ML-r2SCAN+rVV10 gives amorphous Si42K35Zr23 oxynitride with 35% N (remark: a learned potential made the glass) a modulus of elasticity of 70 GPa. ML-r2SCAN+rVV10 gives amorphous Sb5Se19Te76 (remark: a learned potential made the glass) a modulus of elasticity of 18.6 GPa. ML-r2SCAN+rVV10 predicts that amorphous C5H7Mo2Si86 (mass density 2.281 g cm⁻³) (remark: a learned potential made the glass) has a modulus of elasticity of 113 GPa. ML-r2SCAN+rVV10 gives amorphous HfO2-PbO-SiO2 (24 mol% PbO and 16 mol% SiO2, balance HfO2) (remark: a learned potential made the glass) a modulus of elasticity of 87 GPa. ML-r2SCAN+rVV10 gives amorphous Sn0.77Zn0.17Ga0.06O1.8 (remark: a learned potential made the glass) a modulus of elasticity of 125 GPa. ML-r2SCAN+rVV10 predicts that amorphous Ga17Ge63Sn20 (remark: a learned potential made the glass) has a modulus of elasticity of 72 GPa. ML-r²SCAN gives Mo19Sc77Y4 glass (remark: a learned potential made the glass; the modulus is about 15% above a fully relaxed glass's) a modulus of elasticity of 54 GPa. ML-r²SCAN predicts that Ni9Ta56Zr35 glass (remark: a learned potential made the glass; the modulus is about 15% above a fully relaxed glass's) has a modulus of elasticity of 96 GPa. ML-r2SCAN+rVV10 predicts that amorphous Pt41W41Hf18 oxide (remark: a learned potential made the glass) has a modulus of elasticity of 53 GPa. ML-r2SCAN+rVV10 predicts that amorphous Si0.74Hf0.26O2 (remark: a learned potential made the glass) has a modulus of elasticity of 71 GPa. ML-r2SCAN+rVV10 predicts that amorphous Ga0.87Sr0.07W0.06O1.555 (remark: a learned potential made the glass) has a modulus of elasticity of 98 GPa. ML-r2SCAN+rVV10 gives amorphous Al0.53La0.47OxNy (N/(N+O) = 0.17) (remark: a learned potential made the glass) a modulus of elasticity of 100 GPa. ML-r2SCAN+rVV10 predicts that amorphous As23Se34Si43 (remark: a learned potential made the glass) has a modulus of elasticity of 34.3 GPa. ML-r2SCAN+rVV10 gives amorphous La0.91Nb0.09O1.59 (remark: a learned potential made the glass) a modulus of elasticity of 78 GPa. ML-r²SCAN predicts that Co66Si19Zr15 glass (remark: a learned potential made the glass; the modulus is about 15% above a fully relaxed glass's) has a modulus of elasticity of 158 GPa. ML-r2SCAN+rVV10 predicts that amorphous Zr47Sn28Mo17Hf8 oxide (remark: a learned potential made the glass) has a modulus of elasticity of 115 GPa. ML-r2SCAN+rVV10 predicts that amorphous Si0.63H0.37 (mass density 1.868 g cm⁻³) (remark: a learned potential made the glass) has a modulus of elasticity of 57 GPa. ML-r2SCAN+rVV10 predicts that amorphous WO3-P2O5 (32.5 mol% P2O5, balance WO3) (remark: a learned potential made the glass) has a modulus of elasticity of 41.5 GPa. ML-r2SCAN+rVV10 predicts that amorphous Te46Y54 (remark: a learned potential made the glass) has a modulus of elasticity of 49.7 GPa. ML-r²SCAN gives B18Co14Fe46Ge22 glass (remark: a learned potential made the glass; the modulus is about 15% above a fully relaxed glass's) a modulus of elasticity of 139 GPa. ML-r2SCAN+rVV10 predicts that amorphous Zn0.85Mg0.08Si0.07O1.07 (remark: a learned potential made the glass) has a modulus of elasticity of 89 GPa. ML-r2SCAN+rVV10 gives amorphous Si31Ge10Sb4Te55 (remark: a learned potential made the glass) a modulus of elasticity of 22.3 GPa. ML-r2SCAN+rVV10 predicts that amorphous C23La38N39 (mass density 2.970 g cm⁻³) (remark: a learned potential made the glass) has a modulus of elasticity of 147 GPa. ML-r2SCAN+rVV10 predicts that amorphous Fe94B4Si2 at 3.424 g/cm³ (remark: a learned potential made the glass) has a modulus of elasticity of 330 GPa. ML-r2SCAN+rVV10 predicts that amorphous Y36Pd24Si20Ta20 oxide (remark: a learned potential made the glass) has a modulus of elasticity of 92 GPa. ML-r2SCAN+rVV10 gives amorphous Ge10Se37Te53 (remark: a learned potential made the glass) a modulus of elasticity of 17.0 GPa. ML-r2SCAN+rVV10 gives amorphous Hf0.65Ba0.19B0.08Zr0.08OxNy (N/(N+O) = 0.12) (remark: a learned potential made the glass) a modulus of elasticity of 103 GPa. ML-r2SCAN+rVV10 gives amorphous Si0.92N0.08 (mass density 2.336 g cm⁻³) (remark: a learned potential made the glass) a modulus of elasticity of 121 GPa. ML-r²SCAN predicts that B39Co5Fe46Mo10 glass (remark: a learned potential made the glass; the modulus is about 15% above a fully relaxed glass's) has a modulus of elasticity of 224 GPa. ML-r²SCAN predicts that Cu72La28 glass (remark: a learned potential made the glass; the modulus is about 15% above a fully relaxed glass's) has a modulus of elasticity of 48.5 GPa. ML-r²SCAN gives Fe63P10Ta27 glass (remark: a learned potential made the glass; the modulus is about 15% above a fully relaxed glass's) a modulus of elasticity of 157 GPa. ML-r2SCAN+rVV10 predicts that amorphous In2O3-HfO2-WO3 (33.6 mol% HfO2 and 26.6 mol% WO3, balance In2O3) (remark: a learned potential made the glass) has a modulus of elasticity of 98 GPa.